Output of a DFT surrogate for known or invented materials (not simulated directly)

In$_5$Ge$_3$ (P3m1) by ML-r2SCAN -> predicted band gap E$_g$ 0.00 eV